Surrogate-model predictions

ML-predicted HSE06 predicts that the vacancy–Fe complex (V_{O}–Feᵢ) in cubic Y₂O₃ (Ia3̄, #206) has a binding energy (positive if they attract) (v_O(-1) + Fe_i(0) → v_O–Fe_i(-1)) of 0.84 eV.
estimated HSE06 predicts that interstitial Cr (Crᵢ) diffusion in α-quartz GeO₂ (neutral charge state) has a migration barrier of 0.98 eV.
ML-HSE06 predicts that Na on Hf's site next to Se on O's site in monoclinic HfO2 (P21/c) (remark: shallow levels aren't counted) has a transition level above valence band (+3/+1) of 1.52 eV.
estimated HSE06 gives Ta on Zn's site next to interstitial C in wurtzite ZnO (P63mc) a binding energy (positive if they attract) (Fermi level at the valence band's top) of -2.47 eV.
estimated r2SCAN predicts that interstitial Ge (Geᵢ) diffusion in wurtzite AlN (2- charge state) has a migration barrier of 1.59 eV.
ML-HSE06 predicts that the Al–H complex (Al_{Mo}–Hᵢ) in 2H-MoS₂ (P6₃/mmc, #194) has a binding energy (positive if they attract) (Fermi level at the conduction band's bottom) of 0.81 eV.
estimated HSE06 predicts that interstitial Au (Auᵢ) diffusion in diamond-cubic Si (neutral charge state) has a migration barrier of 0.35 eV.
ML-estimated HSE06 predicts that the Si–Ni complex (Si_{Ga}–Niᵢ) in monoclinic Ga₂O₃ (remark: shallow levels aren't counted) has a transition level above valence band (+2/+1) of 2.83 eV.
ML-predicted HSE06 predicts that Re on Hf's site next to Ti on Hf's site in HfZrO4 (Pc) (an ordered alloy) has a binding energy (positive if they attract) (Re_Hf(-3) + Ti_Hf(-2) → Re_Hf–Ti_Hf(-5)) of -0.62 eV.
surrogate HSE06 gives the Y–N complex (Y_{Al}–Nᵢ) in alpha-Al₂O₃ (R3̄c, #167) a binding energy (positive if they attract) (Y_Al(+1) + N_i(+2) → Y_Al–N_i(+3)) of 0.3 eV.
ML-HSE06 gives the Y–Be complex (Y_{Ga}–Beᵢ) in alpha-GaN a binding energy (positive if they attract) (Fermi level at mid-gap) of 0.37 eV.
estimated HSE06 gives the B–N complex (B_{Zr}–Nᵢ) in m-ZrO₂ (remark: shallow levels aren't counted) a transition level above valence band (0/-2) of 3 eV.
ML-r2SCAN gives interstitial F (Fᵢ) diffusion in 3C-SiC (1+ charge state) a migration barrier of 2.35 eV.
ML-HSE06 predicts that Ga on Ti's site next to Hf on Ti's site in anatase TiO2 (I41/amd) has a binding energy (positive if they attract) (Ga_Ti(0) + Hf_Ti(0) → Ga_Ti–Hf_Ti(0)) of 0.03 eV.
estimated HSE06 gives C on N's site next to Ti on Si's site in Si2N2O (Cmc21) a binding energy (positive if they attract) (Fermi level at the conduction band's bottom) of -1.59 eV.
ML-estimated HSE06 predicts that N on O's site next to P on O's site in hexagonal La2O3 (P-3m1) (remark: shallow levels aren't counted) has a transition level above valence band (+2/0) of 2.88 eV.